Predictions of a model fitted to DFT for possibly hypothetical materials (not first-principles results):

Q: What does ML-r²SCAN+rVV10 give for monoclinic HfFeMnN3 [Pc]?
A: The valence-band hole effective mass is 2.66 m_0.

Task: estimate the ML-r²SCAN+rVV10 result for SrCdHgSeS2 [Pmc21].
Answer: valence-band hole effective mass 1.08 m_0

Task: estimate the ML-r²SCAN result for orthorhombic CsVO8S2 [P2_12_12_1].
Answer: valence-band hole effective mass 10.3 m_0

Q: What does ML-r²SCAN give for Rb3NaAg2F6 [P-3m1]?
A: The valence-band hole effective mass is 14.5 m_0.

Task: estimate the ML-r²SCAN+rVV10 result for orthorhombic HgLu2S4 [Pmmn].
Answer: valence-band hole effective mass 0.88 m_0

Task: estimate the ML-r²SCAN+U result for triclinic KFeNO7As [P-1].
Answer: valence-band hole effective mass 13.1 m_0

Task: estimate the ML-r²SCAN+rVV10 result for rhombohedral ScAgNaCl5 [R3m].
Answer: valence-band hole effective mass 3.9 m_0

Q: What does ML-r²SCAN+rVV10 give for K8Sr3Cd2GeBr14 [P-1]?
A: The valence-band hole effective mass is 4.1 m_0.

Task: estimate the ML-r²SCAN result for orthorhombic Be3Ac4O9 [Pbcm].
Answer: valence-band hole effective mass 3.4 m_0

Q: What does ML-HSE06 with spin-orbit coupling where it matters, averaged at 300 K, over all directions give for tetragonal SnMn2SiSb4 [I-4]?
A: The avg. mh* at the HSE06 level is 0.45 m_0.

Task: estimate the ML-r²SCAN result for NaZnAuO4 [P21/c].
Answer: valence-band hole effective mass 3.18 m_0

Q: What does an ML model of a calculation of effective masses (r²SCAN on HSE06's structure, without spin-orbit coupling) give for monoclinic GaLiSeS [Cc]?
A: The direction-averaged hole mass is 0.80 m_0.

Task: estimate the ML-r²SCAN+rVV10 result for orthorhombic SnTcIn2Tl2I8Cl6 [C222].
Answer: valence-band hole effective mass 1.79 m_0

Task: estimate the ML-r²SCAN+rVV10 result for monoclinic ScYBr6 [C2].
Answer: valence-band hole effective mass 1.54 m_0

Task: estimate the ML-r²SCAN+rVV10 result for orthorhombic Co2Y2Se5 [Imm2].
Answer: valence-band hole effective mass 1.25 m_0

Task: estimate the ML-r²SCAN+rVV10 result for BaGa3S3I5 [Cm].
Answer: valence-band hole effective mass 2.01 m_0

Q: What does ML-r²SCAN give for hexagonal FeBr3O9 [P6_3]?
A: The valence-band hole effective mass is 14.3 m_0.

Task: estimate the ML-r²SCAN+U result for triclinic ULi12As3F24 [P-1].
Answer: valence-band hole effective mass 48 m_0

Task: estimate the ML-r²SCAN result for monoclinic C11H16O8 [P2_1].
Answer: valence-band hole effective mass 12.7 m_0

Q: What does ML-r²SCAN give for rhombohedral Hf7Ba2O16 [R-3]?
A: The valence-band hole effective mass is 3.5 m_0.

Task: estimate the ML-HSE06 with spin-orbit coupling where it matters, averaged at 300 K, over all directions result for BaBi8Se10S14 [Pcca].
Answer: avg. mh* at the HSE06 level 1.56 m_0

Q: What does ML-r²SCAN+rVV10 give for C4H12Cl4S2Bi [P21/c]?
A: The valence-band hole effective mass is 1.64 m_0.

Q: What does ML-r²SCAN+U give for monoclinic Ru2Cr2O7 [C2/m]?
A: The valence-band hole effective mass is 2.80 m_0.

Task: estimate the ML-r²SCAN result for orthorhombic Y3Gd5O12 [I2_12_12_1].
Answer: valence-band hole effective mass 5.9 m_0

Task: estimate the ML-r²SCAN result for orthorhombic TiSr4GeO8 [Pna2_1].
Answer: valence-band hole effective mass 9.4 m_0

Task: estimate the ML-r²SCAN result for tetragonal Sn2CaP2 [P4_2mc].
Answer: valence-band hole effective mass 0.35 m_0

Task: estimate the ML-r²SCAN result for MgCdSi2Sb4 [I-4].
Answer: valence-band hole effective mass 0.319 m_0

Q: What does ML-r²SCAN give for tetragonal La2O3 [P-42_1c]?
A: The valence-band hole effective mass is 4.2 m_0.

Task: estimate the ML-r²SCAN+rVV10 result for cubic ReFr2Cl6 [Fm-3m].
Answer: valence-band hole effective mass 4.9 m_0

Q: What does ML-r²SCAN+rVV10 give for CsLaMgS3 [Cm]?
A: The valence-band hole effective mass is 2.44 m_0.

Task: estimate the ML-r²SCAN result for tetragonal C30H30ClNO6S [I-4].
Answer: valence-band hole effective mass 19.3 m_0

Q: What does ML-r²SCAN+rVV10, without spin-orbit coupling, averaged at 300 K, over all directions give for monoclinic InMgCuTe3 [Cm]?
A: The direction-averaged hole mass is 0.55 m_0.